ML-r²SCAN predicts that CaGaSc3O7 (calcium gallium scandium oxide) [C2/c] has a maximum longitudinal phonon frequency at the Gamma point of 757 cm⁻¹.